Approximate values: calculated results with some random noise added.

Note that the approximate HSE06 binding energy (positive if they attract) (between neutral defects) for Cl on Te's site next to P on Te's site in ZnTe (F-43m) is about 2.99 eV.
Method: approximate r2SCAN; property: energy relative to the main interface site (in place of Si, in the interior of Si0.5Ge0.5); structure: Cu in an interfacial interstitial site of the Si0.5Ge0.5/Si(001) heterostructure (areal density 1.69 × 10¹⁴ cm⁻²) (remark: another sort of site lies lower; the alloy is an ordered stand-in); value: -0.09 eV.
For V(Ta)-mediated Ni(Ta) diffusion in bcc Ta, approximate r2SCAN gives the vacancy formation energy as 3.0 eV.
Within approximate r2SCAN, the lowest energy found relative to the nearest pair (charge +2, 3.82 Å apart) for F substituting for O neighboring F substituting for O (FO–FO) in rutile GeO2 (P42/mnm, no. 136) comes to 0.66 eV.
With the approximate HSE06 with spin–orbit coupling functional, the electron barrier from the first layer into the second for the junction between Hg0.125Zn0.625Cd0.25S and ZnSe grown on Cd0.0625Mg0.9375S(001) works out to about 0.6 eV.
Note that the approximate r2SCAN unrelaxed work of separation for a largely disordered CdZr/Al2O3 stack, with 7 O/nm² at the interface (remark: a learned potential made the glass) is about 2.27 J/m².
Note on PtSeTe on PtSSe: electron barrier from the lower sheet into the upper with approximate r²SCAN+rVV10 with HSE06 band edges is -0.02 eV.
Based on approximate r²SCAN+rVV10 with HSE06 band edges, the valence offset (film less substrate) for P63/m Si3N4(0001) on P63mc PbI2(0001) [4H polytype] is estimated at about 1.4 eV.
